Surrogate-model predictions

Formula; Method; Remark; Ideal work of separation [J/m2]
Fd-3m La2Hf2O7(110)/P-4m2 InGaSb2(100) [zincblende (110)] interface; estimated r²SCAN+rVV10; -; 0.54
P-43m Cu3TaSe4(110)/I-42d CuGaSe2(110) interface; estimated r²SCAN+rVV10; -; 0.65
P4/mbm Hf3Si2(100)/R-3m NaTmS2(10-14) interface; estimated r²SCAN+rVV10; this method failed a lab check: work of separation; 1.67
P2_12_12_1 BaGeO3(001)/P4/nmm LaOBr(001) interface; estimated r²SCAN+rVV10; -; 0.27
I-42m Cu2CdSiTe4(001)/P2_12_12_1 BeO2H2(011) interface; estimated r²SCAN+rVV10; -; 0.35
Pnma LaLuO3(100)/Pna2_1 BiInO3(010) interface; estimated r²SCAN+rVV10; -; 2.27
R-3 MnTiO3(01-12) on Fm-3m Li2S(110); estimated r²SCAN+rVV10; -; 0.85
I-4 ZnIn2Se4(100)/I4/mmm K2MgH4(001) interface; estimated r²SCAN+rVV10; -; 0.2
Cmcm TiSi2(010)/Pm-3m CsPbCl3(100) interface; estimated r²SCAN+rVV10; this method failed a lab check: work of separation; 1.17
Fm-3m LaMg3(110)/P-4m2 HgCdTe2(100) [zincblende (110)] interface; estimated r²SCAN+rVV10; this method failed a lab check: work of separation; 1.58
Pm-3m CuAu3(110) on P63/mmc CaIn2P2(10-10); estimated r²SCAN+rVV10; this method failed a lab check: work of separation; 1.34
LaScO3(100) covered by Mg(0001); estimated r²SCAN+rVV10; this method failed a lab check: a work of adhesion's change between two substrates; 1.01